Machine-learning estimates, not calculations

formula; symmetry; system; theory; result
monoclinic ZrO2; P21/c; Ga on the Zr site paired with a C_i interstitial; surrogate HSE06; binding energy (positive if they attract) (Ga_Zr(-1) + C_i(0) → Ga_Zr–C_i(-1)) 1.02 eV
rutile SnO2; -; Sr_Sn substitutional defect immediately neighbouring Si substituting for Sn; estimated HSE06; binding energy of the complex formed via Si_Sn(+1) + Sr_Sn(+1) → Si_Sn–Sr_Sn(+2) 1.05 eV
molybdenite (MoS2); P63/mmc; single W atom replacing Mo and an extra N atom between lattice sites on neighbouring sites; estimated HSE06; binding energy (attraction positive) for W_Mo(0) + N_i(-1) → W_Mo–N_i(-1) 0.07 eV
silicon; -; complex of indium replacing a silicon atom and oxygen on the silicon site; surrogate HSE06; binding energy (positive if they attract) (In_Si(-1) + O_Si(+1) → In_Si–O_Si(0)) 1.78 eV